Throughout this document, values are a machine-learned model's estimates of what the named functional would produce, not calculations or measurements. Some random noise has been added.

As for the ScSb/Ge(001) interface with a single Bi atom replacing Ge (remark: an idealized interface), the segregation energy per dopant atom with ML-predicted r2SCAN comes out at -1.3 eV.
Within the ML-predicted r2SCAN approximation, the interface segregation energy (lowest-energy interface site minus semiconductor bulk site) for one Nb atom in an interstitial position at the Si(110) face beneath a layer of HfGe2 (C49) (remark: an idealized interface) takes the value about -2.0 eV.
The interfacial segregation energy that ML-predicted r2SCAN assigns to a single Al atom replacing Si at the interface of Yb on Si(111) (remark: an idealized interface) is -1.1 eV.
Checked the ML-predicted r2SCAN interface segregation energy (lowest-energy interface site minus semiconductor bulk site) for the YSn3/SiGe(001) interface with one P atom in place of a host Si atom (remark: an idealized interface) and got about -1.2 eV.
Q: What is the ML-predicted r2SCAN segregation energy (energy change on moving the dopant from inside the semiconductor to its most stable interface site) for a single Li interstitial in the interfacial region of NiP3/Si(110) (remark: an idealized interface)? A: -0.66 eV.
If you need the segregation energy (final minus initial energy as the dopant leaves the semiconductor interior for the best interface site) for Au at an interstitial site at the interface that Si(110) forms with Zr5Ge3 (remark: an idealized interface), ML-predicted r2SCAN gives -3.3 eV.
We report the ML-predicted r2SCAN energy of segregation (dopant at the optimal interface site minus dopant in the semiconductor) for one Si atom in place of a host Ge atom at the Ge(001) face beneath a layer of amorphous La0.6Al0.4O1.5 (remark: an idealized interface; a learned potential made the glass) as -1.81 eV.
Turning to an extra O atom between lattice sites where NbPt2 (relaxed from COD 1523673) meets Si(111) (remark: an idealized interface), the ML-predicted r2SCAN energy of segregation (dopant at the optimal interface site minus dopant in the semiconductor) amounts to -0.1 eV.
Within ML-predicted r2SCAN, the interface segregation energy (lowest-energy interface site minus semiconductor bulk site) for an extra Co atom between lattice sites at the interface of Si(001) with an overlayer of amorphous Sc0.9Al0.1O1.5 (remark: an idealized interface; a learned potential made the glass) comes to 0.06 eV.
